Calculated results with some random noise added

compound; symmetry; system; method; remark; result
4H-SiC; -; Ga_Si-Mg_Si complex; approximate HSE06; -; reaction energy gain for Ga_Si(-1) + Mg_Si(+1) → Ga_Si–Mg_Si(0) 0.11 eV
wurtzite AlN; P63mc; complex of C replacing a N atom and substitutional O on the N sublattice; approximate HSE06; -; thermodynamic +1/0 level above the valence band 1.14 eV
monoclinic Ga2O3; -; Li on Ga's site next to N on O's site; approximate HSE06; -; binding energy (positive if they attract) (Li_Ga(-2) + N_O(0) → Li_Ga–N_O(-2)) -0.31 eV
baddeleyite (ZrO2); -; nearest-neighbor pair of silicon in place of one zirconium atom and scandium in place of one zirconium atom; approximate HSE06; -; binding energy of the neutral pair 0.38 eV
α-quartz SiO2; -; nearest-neighbor pair of sulfur replacing an oxygen atom and a S_O substitution; approximate HSE06; -; position of the +1/0 level above the VBM 2.93 eV
monoclinic HfO2; -; 1NN complex of the Lu_Hf substitutional defect with a single C atom replacing O; approximate HSE06; "the host may rearrange around C_O–Lu_Hf(+5); C_O–Lu_Hf(+5) may not be converged; the host may rearrange around C_O(+6); C_O(+6) may not be converged"; complex binding energy for total charge +5 1.02 eV
h-BN; P63/mmc; Si on the B site next to a missing N atom; approximate HSE06; Si_B–v_N(0) has rearranged away from the named sites; position of the 0/-1 level above the VBM 3.71 eV
crystalline InGaZnO4, with Ga and Zn ordered in rows; -; Si-on-Ga substitution in the first coordination shell of a vacancy on the Zn sublattice; approximate HSE06; "the host may rearrange around Si_Ga–v_Zn(+2); a lower state of Si_Ga–v_Zn(+2) may be missing"; +2/-1 ionization level above the VBM 1.26 eV
sinoite (Si2N2O); -; B substituting for Si next to an O atom occupying a N site; approximate HSE06; -; binding energy (positive if they attract) (between neutral defects) 5.37 eV
silicon; -; Ge on the Si site beside B substituting for Si; approximate HSE06; -; binding energy at E_F = the conduction band's bottom -0.02 eV
bulk 2H-WS2; -; interstitial Ta with charge 0, unpaired electrons: 5; approximate HSE06; "If the spin changes on the way, to 1 unpaired electrons, the barrier in r2SCAN could be as low as 1.19 eV; If the spin changes on the way, to 1 unpaired electrons, the barrier in HSE06 could be as low as 1.63 eV; If the spin changes on the way, to 3 unpaired electrons, the barrier in r2SCAN could be as low as 1.25 eV; If the spin changes on the way, to 3 unpaired electrons, the barrier in HSE06 could be as low as 1.65 eV"; migration barrier (within the (0 0 1) plane) 2.28 eV
cubic Y2O3; Ia-3; complex of interstitial O and interstitial O at nearest-neighbour separation; approximate HSE06; -; complex binding energy, O_i(-2) + O_i(0) → O_i–O_i(-2) 0.57 eV
LiTaO3; R3c; H_int(+1), rhombohedral; approximate r2SCAN; -; energy barrier for diffusion (excluding formation) (along [1 -1 -1]) 0.16 eV
C; Fd-3m; S-on-C substitution as a nearest neighbour of Sn occupying one C site; approximate HSE06; "S_C–Sn_C(0) has rearranged away from the named sites; the host may rearrange around S_C–Sn_C(0); S_C–Sn_C(0) may not be converged"; E_B (neutral) 0.23 eV
Hf0.5Zr0.5O2 in hafnia's polar orthorhombic form, with Hf and Zr in alternate (001) planes; -; Ga_Hf-Ga_Hf complex; approximate HSE06; some electrons of Ga_Hf–Ga_Hf(-4) may be the host's own; transition level below conduction band (-2/-4) 0.24 eV
germanium; -; one Ga atom in place of a host Ge atom as a nearest neighbour of one Bi atom in place of a host Ge atom; approximate HSE06; -; complex binding energy with E_F at the conduction band's bottom 0.62 eV